{"compound": "a-Ta0.36Ag0.22S0.42", "method": "ML-r2SCAN with HSE06's shift", "remark": "a learned potential made the glass; this method failed a lab check", "predicted Tauc-plot optical bandgap [eV]": 2.13}
{"compound": "a-Zr0.69Lu0.19Al0.12O1.845", "method": "ML-r2SCAN with HSE06's shift", "remark": "a learned potential made the glass; this method failed a lab check", "predicted Tauc-plot optical bandgap [eV]": 5.20}
{"compound": "a-Ge0.36As0.22P0.09Te0.33", "method": "ML-r2SCAN with HSE06's shift", "remark": "a learned potential made the glass; this method failed a lab check", "predicted Tauc-plot optical bandgap [eV]": 0.43}
{"compound": "amorphous Al75Si25 oxynitride with 15% N", "method": "ML-r2SCAN with HSE06's shift", "remark": "a learned potential made the glass; this method failed a lab check", "predicted Tauc-plot optical bandgap [eV]": 5.40}
{"compound": "a-SiSrOxNy (Si:Sr = 86:14, O:N = 45:55)", "method": "ML-r2SCAN with HSE06's shift", "remark": "a learned potential made the glass; this method failed a lab check", "predicted Tauc-plot optical bandgap [eV]": 4.94}
{"compound": "a-Ti0.52Zr0.33La0.15O1.925", "method": "ML-r2SCAN with HSE06's shift", "remark": "a learned potential made the glass; this method failed a lab check", "predicted Tauc-plot optical bandgap [eV]": 4.29}
{"compound": "a-Ta0.39Si0.38Y0.23O2.08", "method": "ML-r2SCAN with HSE06's shift", "remark": "a learned potential made the glass; this method failed a lab check", "predicted Tauc-plot optical bandgap [eV]": 5.15}
{"compound": "a-Hf0.82Si0.09Ba0.05Sc0.04O1.93", "method": "ML-r2SCAN with HSE06's shift", "remark": "a learned potential made the glass; this method failed a lab check", "predicted Tauc-plot optical bandgap [eV]": 5.59}
{"compound": "a-Hf0.52Al0.39Nb0.09O1.85", "method": "ML-r2SCAN with HSE06's shift", "remark": "a learned potential made the glass; this method failed a lab check", "predicted Tauc-plot optical bandgap [eV]": 4.50}
{"compound": "a-As0.22Sb0.36Te0.42", "method": "ML-r2SCAN with HSE06's shift", "remark": "a learned potential made the glass; this method failed a lab check", "predicted Tauc-plot optical bandgap [eV]": 0.58}
{"compound": "a-Ge0.15Sb0.44Te0.41", "method": "ML-r2SCAN with HSE06's shift", "remark": "a learned potential made the glass; this method failed a lab check", "predicted Tauc-plot optical bandgap [eV]": 0.37}
{"compound": "a-In0.41Ge0.3W0.23Ga0.06O1.995", "method": "ML-r2SCAN with HSE06's shift", "remark": "a learned potential made the glass; this method failed a lab check", "predicted Tauc-plot optical bandgap [eV]": 3.90}
{"compound": "melt-quenched amorphous HfO₂–SrO–SiO₂ (65 mol% HfO₂, 24 mol% SrO, 11 mol% SiO₂)", "method": "ML-r2SCAN with HSE06's shift", "remark": "a learned potential made the glass; this method failed a lab check", "predicted Tauc-plot optical bandgap [eV]": 5.63}
{"compound": "a-Mg0.08As0.21Se0.71", "method": "ML-r2SCAN with HSE06's shift", "remark": "a learned potential made the glass; this method failed a lab check", "predicted Tauc-plot optical bandgap [eV]": 1.60}
{"compound": "amorphous Si64La36 oxide", "method": "ML-r2SCAN with HSE06's shift", "remark": "a learned potential made the glass; this method failed a lab check", "predicted Tauc-plot optical bandgap [eV]": 6.49}
{"compound": "a-Ti0.34Al0.3Hf0.2Si0.16O1.85", "method": "ML-r2SCAN with HSE06's shift", "remark": "a learned potential made the glass; this method failed a lab check", "predicted Tauc-plot optical bandgap [eV]": 4.36}
{"compound": "amorphous Al49N37Ga14 oxide", "method": "ML-r2SCAN with HSE06's shift", "remark": "a learned potential made the glass; this method failed a lab check", "predicted Tauc-plot optical bandgap [eV]": 4.56}
{"compound": "a-Zr0.49Y0.43P0.08O1.825", "method": "ML-r2SCAN with HSE06's shift", "remark": "a learned potential made the glass; this method failed a lab check", "predicted Tauc-plot optical bandgap [eV]": 5.27}
{"compound": "a-Si0.84Sc0.16O1.92", "method": "ML-r2SCAN with HSE06's shift", "remark": "a learned potential made the glass; this method failed a lab check", "predicted Tauc-plot optical bandgap [eV]": 6.40}
{"compound": "amorphous Ti92Al8 oxide", "method": "ML-r2SCAN with HSE06's shift", "remark": "a learned potential made the glass; this method failed a lab check", "predicted Tauc-plot optical bandgap [eV]": 4.01}
{"compound": "amorphous Si66Pb34 oxide", "method": "ML-r2SCAN with HSE06's shift", "remark": "a learned potential made the glass; this method failed a lab check", "predicted Tauc-plot optical bandgap [eV]": 4.37}
{"compound": "a-Ge0.08Si0.16Te0.37Se0.39", "method": "ML-r2SCAN with HSE06's shift", "remark": "a learned potential made the glass; this method failed a lab check", "predicted Tauc-plot optical bandgap [eV]": 1.02}
{"compound": "a-Ge0.37Te0.45Se0.18", "method": "ML-r2SCAN with HSE06's shift", "remark": "a learned potential made the glass; this method failed a lab check", "predicted Tauc-plot optical bandgap [eV]": 0.61}
{"compound": "amorphous Al41Si32B27 oxide", "method": "ML-r2SCAN with HSE06's shift", "remark": "a learned potential made the glass; this method failed a lab check", "predicted Tauc-plot optical bandgap [eV]": 6.72}